These calculated values have been blurred a little, so none is exact.

At the approximate r2SCAN meta-GGA level, the 3D migration energy E_m (upper bound) for diffusion of titanium-site magnesium via titanium vacancies in TiO₂ (titanium dioxide) (I4₁/amd, anatase, 6- charge state) (remark: The guest and the vacancy have formal charges of one sign, so they may repel, and be kept together only by the definition) is about 2.40 eV.
As for largely disordered ZnZr deposited on a-Al₂O₃, with 4.5 interfacial O atoms per nm² (remark: a learned potential made the glass), the unrelaxed interfacial separation energy per unit area with approximate r2SCAN meta-GGA comes out at 3.34 J/m^2.
Approximate r2SCAN meta-GGA puts the unrelaxed interfacial separation energy per unit area for Al₃Sb deposited on a-Al₂O₃ (remark: a learned potential made the glass) at about 1.71 J/m^2.
For interstitial gallium diffusion in In₂O₃ (indium oxide) (Ia3̄, bixbyite, 3+ charge state), approximate HSE06 hybrid DFT gives the energy barrier for three-dimensional migration as 1.2 eV.
Method: approximate r2SCAN meta-GGA; property: activation energy for diffusion; structure: diffusion of tantalum-site zirconium via tantalum vacancies in Ta (tantalum) (Im3̄m, bcc); value: about 3.5 eV.
For the energy barrier for three-dimensional migration for interstitial manganese diffusion in GaSb (gallium antimonide) (2+ charge state, unpaired electrons: 5), the approximate HSE06 hybrid DFT value is about 0.44 eV.
Result for the Nb_Hf–La_Hf center in monoclinic hafnium oxide, approximate HSE06 hybrid DFT level, association energy (Fermi level at the conduction band minimum, positive = bound): about 0.3 eV.
The valence band offset of the bottom layer with respect to the top layer obtained with approximate r2SCAN+rVV10 with HSE06 band edges for the 2D heterostructure GeH/SnS (remark: this method failed a lab check: barrier for holes) is 0.0 eV.
For a system consisting of the V_Al defect in rhombohedral lanthanum aluminate (R3̄c), the approximate r2SCAN meta-GGA (0/−3) level relative to the valence band maximum is 0.48 eV.
Using approximate HSE06 hybrid DFT, we find that the association energy (neutral defects, positive = bound) for the Y_Hf–Sr_Hf center in ordered Hf₀.₅Zr₀.₅O₂ (Pc, chemically ordered alloy) is about 0.67 eV.
The approximate r2SCAN meta-GGA activation energy for diffusion for Ge migration by the vacancy mechanism in Co (P63/mmc, hcp, on Co's site, paired with a vacancy of Co) is 2.73 eV.
The table lists the approximate r2SCAN meta-GGA ΔE (interstitial in Si bulk minus main interface site) for the Cu interstitial at the interface between Si₀.₇₅Ge₀.₂₅ and the Si(110) substrate (areal density 1.19 × 10¹⁴ cm⁻²) (remark: the alloy is an ordered stand-in) as 0.05 eV.
With exchange and correlation described by approximate r2SCAN meta-GGA, the migration barrier height along [0 0 1] for interstitial hafnium diffusion in SiO₂ (silica) (P3₂21, α-quartz, 4+ charge state) (remark: r2SCAN's barrier changed by +0.37 eV from the smaller supercell to the larger, so it may not be converged in the cell's size) is 1.07 eV.
In approximate HSE06 + SOC, the Φ_Bn shift associated with As substituting for Ge in plane 1 at the interface of amorphous Ti₀.₃₃(Si,Ge)0.67 on Si₀.₅Ge₀.₅ (site 4, with 2 Ti, 2 Ge and 1 Si neighbors, sample 2) is -0.4 eV.
In the approximate r2SCAN meta-GGA description of interstitial manganese diffusion in Si₂N₂O (disilicon dinitride oxide) (Cmc2₁, orthorhombic, neutral charge state, unpaired electrons: 3) (remark: In HSE06 the form with 5 unpaired electrons is 0.12 eV lower, and its own barrier is 0.47 eV), the 3D migration energy E_m (upper bound) is about 2.78 eV.
